Estimates for ideal, clean interfaces

Calculations on Pa-3 RuSe2(100) on P4/nmm SnO(001) with ML-estimated r2SCAN+rVV10 yield a separation work of 0.5 J/m^2.

Calculations on a film of Cu3Au(111) on Al-terminated 211 MAX-structured Ta2AlC(0001) with ML-estimated r2SCAN+rVV10 (remark: this method has passed no lab check, and failed one on pairs that react) yield an ideal work of separation (W_sep) of 3.3 J/m^2.

Calculations on Al(111) on Ta2B(101) (CuAl2 structure) with ML-estimated r2SCAN+rVV10 (remark: this method has passed no lab check, and failed one on pairs that react) yield an ideal work of separation (W_sep) of 3.7 J/m^2.

Calculations on an orthorhombic Pd3B(001)/cubic KF(100) junction with ML-estimated r2SCAN+rVV10 (remark: this method failed a lab check: work of separation) yield a separation work of 0.4 J/m^2.

With ML-estimated r2SCAN+rVV10, we obtain for a TiSi2(010) (Cmcm)/orthorhombic Ba3GeO(010) junction (remark: this method failed a lab check: work of separation) a separation work of 1.1 J/m^2.

With ML-estimated r2SCAN+rVV10, we obtain for a TiO2(110) (P42/mnm)/rhombohedral Sr3V2O8(01-12) junction a separation work of 0.6 J/m^2.

Calculations on an orthorhombic Pd3Te2(010)/orthorhombic Mo2C(101) junction with ML-estimated r2SCAN+rVV10 yield a separation work of 3.2 J/m^2.

Calculations on an orthorhombic SrBi2Ta2O9(100)/orthorhombic BaCO3(101) junction with ML-estimated r2SCAN+rVV10 yield a separation work of 0.9 J/m^2.

With ML-estimated r2SCAN+rVV10, we obtain for a cubic TaC(100)/tetragonal ZrH2(101) junction a separation work of 1.9 J/m^2.

With ML-estimated r2SCAN+rVV10, we obtain for a hexagonal V2GaC(0001)/hexagonal MoN(11-20) junction a separation work of 5.1 J/m^2.

With ML-estimated r2SCAN+rVV10, we obtain for a cubic Ar(100)/tetragonal Sr4As2O(001) junction a separation work of 0.1 J/m^2.

Calculations on P6/mmm BaAg5(0001) on P63/mmc TiSe(10-10) with ML-estimated r2SCAN+rVV10 yield a separation work of 1 J/m^2.

With ML-estimated r2SCAN+rVV10, we obtain for Os(0001) on CaTiO3(100) (orthorhombic perovskite structure) (remark: this method failed a lab check: a work of adhesion's change between two substrates) an ideal work of separation (W_sep) of 1.3 J/m^2.

Calculations on a tetragonal Ti5Te4(100)/cubic ErNiSb(110) junction with ML-estimated r2SCAN+rVV10 (remark: this method failed a lab check: work of separation) yield a separation work of 1 J/m^2.

With ML-estimated r2SCAN+rVV10, we obtain for a tetragonal YB4(001)/cubic BaTe(100) junction (remark: this method failed a lab check: work of separation) a separation work of 1.9 J/m^2.

With ML-estimated r2SCAN+rVV10, we obtain for P-3m1 Ti2O(10-10) on Fm-3m TiC(100) a separation work of 4.4 J/m^2.

With ML-estimated r2SCAN+rVV10, we obtain for a trigonal Ge2Sb2Te5(0001)/monoclinic V2O5(001) junction a separation work of 0.4 J/m^2.

Calculations on a cubic LuS(100)/cubic RuAl(110) junction with ML-estimated r2SCAN+rVV10 yield a separation work of 2.5 J/m^2.

With ML-estimated r2SCAN+rVV10, we obtain for I4/mmm Gd2BiO2(103) on Fm-3m Au(100) a separation work of 1.4 J/m^2.

Calculations on a cubic AcH2(111)/cubic YH2(111) junction with ML-estimated r2SCAN+rVV10 yield a separation work of 0.8 J/m^2.

With ML-estimated r2SCAN+rVV10, we obtain for a hexagonal WN(10-10)/monoclinic Nb2O5(100) junction (remark: this method failed a lab check: work of separation) a separation work of 1 J/m^2.

With ML-estimated r2SCAN+rVV10, we obtain for I4/mmm XeF2(101) on Pn-3m Cu2O(110) a separation work of 1.4 J/m^2.

Calculations on a hexagonal Lu(0001)/rhombohedral CaSnO3(01-12) junction with ML-estimated r2SCAN+rVV10 (remark: this method failed a lab check: work of separation) yield a separation work of 3.7 J/m^2.

Calculations on a hexagonal AlTi4N3(0001)/tetragonal IrO2(110) junction with ML-estimated r2SCAN+rVV10 yield a separation work of 5.7 J/m^2.